formula	space group	theory	predicted band gap [eV]
Cs2ThIn2Se6	P21/m	ML-DFT-HSE06	2.54
CoK4O5	P21/m, no. 11	ML-DFT-HSE06	1.99
ScMnBi2O6	P21/c, no. 14	ML-DFT-HSE06	2.58
(H3O)(HF)3F	P-1	ML-DFT-HSE06	9.72
Ga2SbS4	C2, no. 5	ML-DFT-HSE06	2.41
AlLaGeTe	P63/mmc, no. 194	ML-DFT-HSE06	0.17
ZnNaAs	Pnc2, no. 30	ML-G0W0 with spin-orbit coupling	1.08
CrLaTeO6	P-31c, no. 163	ML-DFT-HSE06	4.49
GaScBr4	C2/m, no. 12	ML-DFT-HSE06	1.96
AuGaBe2Mg5O9	Cc, no. 9	ML-DFT-HSE06	2.77
AmKTe2	I-42m, no. 121	ML-DFT-HSE06	0.00
RbCsSiSe2S	C2/m, no. 12	ML-DFT-HSE06	3.52